Estimates, from a fitted model

# ML-estimated Debye θ [K]; ML-estimated shear modulus G [GPa]; ML-estimated volume per atom [Å³]
Ta<sub>4</sub>Co<sub>4</sub>Si<sub>7</sub> | 465 126 13.1
Mn<sub>0.6</sub>Ni<sub>0.4</sub> (Fm-3m) | 394 62 12.9
Y<sub>2</sub>Ta<sub>2</sub>Fe<sub>2</sub>N | 310 65 16.8
BaEu<sub>2</sub>P<sub>2</sub> | 230 27.1 31
In2SiW5 | 294 95 16.4
MgRh2Ga | 405 85 14.0
RbGd<sub>7</sub>S<sub>11</sub> | 263 32.8 23
LaBGe3 | 298 45.0 18.6